Estimates from a network trained on simulations for materials that may not exist

We ran ML-HSE on Mg on In's site in InP (F-43m) (remark: further charges may be stable) and found that its E(0/−) - E$_{VBM}$ is 0.0 eV.
When a CuTiGe(100) slab (F-43m) is calculated with ML-r²SCAN, the WF is 4.3 eV.
When a CaSrSi$_{2}$F$_{12}$(10-11) slab (R-3) (from the bulk band edges) is calculated with ML-r²SCAN, the VBM depth below vacuum is 9.9 eV.
We ran ML-r2SCAN with HSE06 band edges on a Ge-on-Tl substitution in TaTlS$_{3}$ (Pnma) (remark: further charges may be stable) and found that its E(+/0) - E$_{VBM}$ is 1.1 eV.
We ran ML-r²SCAN on CuMgCaH$_{5}$ (Ama2) and found that its estimated energy gap is 2.1 eV.
We ran ML-r²SCAN on Al$_{2}$WMn$_{3}$ (P-3m1) and found that its shear modulus is 79 GPa.
We ran ML-r2SCAN+rVV10 on melt-quenched amorphous phosphorus silicon scandium oxide (P$_{0.42}$Si$_{0.35}$Sc$_{0.23}$O$_{2.095}$) (remark: a learned potential made the glass) and found that its elastic modulus is 61 GPa.
We ran ML-r2SCAN with HSE06 band edges on Se on Ca's site in SrCa2F7 (Cm) (remark: further charges may be stable) and found that its E(+/0) - E$_{VBM}$ is 2.0 eV.
When amorphous Ge32S33Te35 is calculated with ML-r2SCAN+rVV10 (remark: a learned potential made the glass), the elastic modulus is 20 GPa.
We ran ML-r²SCAN on a Re$_{3}$Hf gate electrode on amorphous HfSiO$_{4}$ (remark: a learned potential made the glass; this method failed a lab check) and found that its effective work function (EWF) is 4.1 eV.
When LaTe (100) on CaO (100) is calculated with ML-r2SCAN+rVV10 with HSE06 band edges (remark: this method failed a lab check), the Schottky barrier height for electrons is 1.4 eV.
We ran ML-r2SCAN with HSE06's shift on melt-quenched amorphous Se-Ga-Ge (11 at.% Ga and 8 at.% Ge, balance Se) (remark: a learned potential made the glass; this method failed a lab check) and found that its estimated Tauc gap is 1.5 eV.